Estimates, from a fitted model

For each compound: ML-estimated lattice parameter c [angstroms]; ML-estimated hardness H [GPa]; ML-estimated thermal conductivity [W/(m K)]; ML-estimated highest phonon frequency [cm⁻¹]; ML-estimated bulk modulus K [GPa]
ReLi2Cl6 (space group R-3) = 14.2 1.32 1.3 403 21.2
tetragonal Nb$_{0.4}$Ta$_{0.6}$BO$_4$ (space group I4$_1$/amd) = 5.9 21.7 14 1083 283
La9Ta7O27 (space group R-3c) = 14.2 7.9 5.6 735 154
tetragonal ZnCdC$_4$O$_4$N$_4$ (space group I-4) = 9.1 2.86 2.3 2073 28.1
tetragonal Cr$_2$MnSi$_2$C (space group P4/mmm) = 6.2 8.7 6.6 630 181
GdAgAu (space group P-62m) = 6.9 1.85 30 166 88
rhombohedral Ga$_8$Cr$_5$ (space group R3m) = 6.6 4.45 3.0 273 105
tetragonal NbMnN (space group P4/nmm) = 6.9 11.8 21 612 221
hexagonal Lu$_4$Br$_6$O (space group P6$_3$mc) = 10.4 2.46 0.8 431 33.0
TlSn2Br5 (space group I4/mcm) = 14.2 0.392 0.40 165 17.7
trigonal BaRbS$_2$O$_9$ (space group P3$_1$21) = 11.8 1.56 1.1 1260 31.7
rhombohedral Os$_3$TaBa$_4$O$_{12}$ (space group R-3m) = 20.3 8.2 1.6 754 138
tetragonal IrPrSb$_2$ (space group P4/nmm) = 9.6 4.02 10 188 101
tetragonal Al$_5$Pr$_{10}$Cl$_4$ (space group I4/mcm) = 14.9 2.91 5.5 286 53
Rh5Si3Sm (space group P63/m) = 4.21 8.9 18 422 190
trigonal GaSrAsO$_5$ (space group P3$_1$) = 7.2 5.9 2.6 935 94
rhombohedral Tl$_2$Ge$_3$OF$_{12}$ (space group R-3m) = 12.1 2.13 0.9 758 30.9
tetragonal Si$_{14}$MnBi$_{11}$ (space group I4$_1$/acd) = 13.3 2.30 2.9 414 52
tetragonal HoB$_2$Pt$_2$ (space group P4/nmm) = 8.2 7.9 19 756 192
rhombohedral Ba$_{0.7}$Sr$_{0.3}$MnO$_3$ (space group R-3m) = 13.5 7.1 2.1 661 117
tetragonal CuAlGeS$_4$ (space group I-4) = 9.7 4.33 2.3 446 54
rhombohedral SrMnH$_{12}$O$_6$F$_6$ (space group R-3) = 11.4 1.50 1.5 2662 27.4
tetragonal Pt$_4$Zn$_8$Er$_{16}$Sr$_{17}$O$_{57}$ (space group I4/m) = 5.5 8.3 1.4 693 140
tetragonal HfCl$_6$O$_4$ (space group P4$_2$/ncm) = 8.2 1.25 1.7 964 11.8
ZrSi2Pt3 (space group P6/mmm) = 4.86 6.9 7.9 398 207
BaPb2C2O6H2 (space group R-3m) = 12.6 2.19 1.0 2352 39.5
tetragonal InTl$_9$Se$_6$ (space group I4/mcm) = 13.5 0.83 0.36 175 22.5
hexagonal Ti$_4$Er$_2$Sr$_6$O$_{17}$ (space group P6$_3$/mmc) = 11.8 8.6 2.2 803 139
rhombohedral BiZnFeO$_4$ (space group R-3m) = 13.0 5.1 2.9 687 106
rhombohedral Na$_{0.99}$Fe$_{0.6}$Ni$_{0.4}$O$_2$ (space group R-3m) = 18.4 6.0 5.7 589 124
tetragonal Zn$_{0.13}$Fe$_{0.87}$Cu$_2$SnSe$_4$ (space group I-42m) = 11.2 2.29 2.3 247 60
hexagonal HoAsAu (space group P6$_3$mc) = 7.8 3.46 1.9 193 96